{"compound": "amorphous SiO2–HfO2 dielectric stack incorporating a layer of V–P–O with cation fractions of 75% V and 25% P", "method": "ML-r2SCAN meta-GGA", "remark": "a learned potential made the glass; this method failed a lab check; the HfO2 is largely crystalline", "gate threshold voltage shift [V]": -0.303}
{"compound": "amorphous SiO2–HfO2 dielectric stack incorporating a layer of Ta–La–O with cation fractions of 75% Ta and 25% La", "method": "ML-r2SCAN meta-GGA", "remark": "a learned potential made the glass; this method failed a lab check; the HfO2 is largely crystalline", "gate threshold voltage shift [V]": -0.264}
{"compound": "amorphous SiO2/HfO2 with an oxide layer of 50% Rb and 50% Zr", "method": "ML-r2SCAN meta-GGA", "remark": "a learned potential made the glass; this method failed a lab check; the HfO2 is largely crystalline", "gate threshold voltage shift [V]": -1.154}
{"compound": "amorphous SiO2–HfO2 dielectric stack incorporating a layer of Nd–Nb–O with cation fractions of 50% Nd and 50% Nb", "method": "ML-r2SCAN meta-GGA", "remark": "a learned potential made the glass; this method failed a lab check; the HfO2 is largely crystalline", "gate threshold voltage shift [V]": -0.311}